Formula	Space group	System	Method	Remark	ε(1-/0) − Ev [eV]
monoclinic LaVO4	-	H interstitial defect	ML-r2SCAN with HSE06 band edges	further charges may be stable	4.6
Al2GeSe	I-42d, No. 122	Ru on the Al site	ML-r2SCAN with HSE06 band edges	further charges may be stable	1.2